Compound, Theory, Remark, Result
4H-SiC–amorphous Sr0.7Ho0.3O1.15 interface, ML-r2SCAN with hybrid band edges, a learned potential made the glass; this method failed a lab check; 4f levels left out, CBO (Sr0.7Ho0.3O1.15 − 4H-SiC) -0.56 eV
amorphous TiO2 on InGaSb2, ML-r2SCAN with hybrid band edges, a learned potential made the glass; this method failed a lab check, CBO (TiO2 − InGaSb2) 1.38 eV
amorphous Lu0.6Y0.4O1.29N0.14 on GaN, ML-r2SCAN with hybrid band edges, a learned potential made the glass; this method failed a lab check, CBO (Lu0.6Y0.4O1.29N0.14 − GaN) 1.25 eV
InAs–amorphous CaO interface, ML-r2SCAN with hybrid band edges, a learned potential made the glass; this method failed a lab check, CBO (CaO − InAs) 2.76 eV
4H-SiC–amorphous TaTe2.14N0.24 interface, ML-r2SCAN with hybrid band edges, a learned potential made the glass; this method failed a lab check, CBO (Ta1Te2.14N0.24 − 4H-SiC) 0.44 eV
InP–amorphous Nb0.9Ti0.1O2.45 interface, ML-r2SCAN with hybrid band edges, a learned potential made the glass; this method failed a lab check, CBO (Nb0.9Ti0.1O2.45 − InP) 1.24 eV
InGaAs2–amorphous Nb0.9Hf0.1O2.45 interface, ML-r2SCAN with hybrid band edges, a learned potential made the glass; this method failed a lab check, CBO (Nb0.9Hf0.1O2.45 − InGaAs2) 1.48 eV
Ga2AsP–amorphous Dy0.8Mg0.2O1.4 interface, ML-r2SCAN with hybrid band edges, a learned potential made the glass; this method failed a lab check; 4f levels left out, CBO (Dy0.8Mg0.2O1.4 − Ga2AsP) 1.32 eV
InGaSb2–amorphous HfO2 interface, ML-r2SCAN with hybrid band edges, a learned potential made the glass; this method failed a lab check, CBO (HfO2 − InGaSb2) 2.96 eV
amorphous TiO2 on monolayer WS2, ML-r2SCAN with hybrid band edges, a learned potential made the glass; this method failed a lab check, CBO (TiO2 − WS2) -0.03 eV
1L-MoTe2–amorphous Sc0.7Zr0.3O1.65 interface, ML-r2SCAN with hybrid band edges, a learned potential made the glass; this method failed a lab check, CBO (Sc0.7Zr0.3O1.65 − MoTe2) 2.02 eV
4H-SiC–amorphous In0.7Tm0.3O1.09N0.27 interface, ML-r2SCAN with hybrid band edges, a learned potential made the glass; this method failed a lab check; 4f levels left out, CBO (In0.7Tm0.3O1.09N0.27 − 4H-SiC) -1.85 eV